Crystal & Space group & Functional & Result \\
\hline
Cu$_3$Zn$_5$ & Cmmm & ML-r2SCAN & plasma energy ħω_p 9.10 eV \\
Zr8O3As2 & C2/m & ML-r2SCAN & intraband plasma energy at the r2SCAN level 2.12 eV \\
Mg$_5$Zn$_6$Al & Immm & ML-r2SCAN & plasma energy ħω_p 7.96 eV \\
YNi4Zn & F-43m & ML-r2SCAN & plasma energy ħω_p 3.53 eV \\
Al2Fe28Co5Rh & R3m & ML-r2SCAN & plasma energy ħω_p 4.58 eV \\
ZrCrAu$_4$ & F$\bar{4}$3m & ML-r2SCAN & plasma energy ħω_p 3.24 eV \\
Ru$_2$MoGa & P4/mmm & ML-r2SCAN & plasma energy ħω_p 5.76 eV \\
La$_{18}$Sc$_2$Ge$_3$P$_4$Se$_3$S$_6$ & C2/m & ML-r2SCAN+rVV10 & plasma energy ħω_p 2.75 eV \\